Output of a DFT surrogate for materials that may not exist.

We ran ML-r²SCAN+rVV10 on cubic AlSb (110) on top of cubic Mg2Si (110) (remark: this method failed a lab check) and found that its work of separation W_sep is 1.53 J/m².

We ran ML-r²SCAN+rVV10 on cubic NdCd (100) on top of cubic Cu2O (110) (remark: this method failed a lab check) and found that its work of separation W_sep is 4.03 J/m².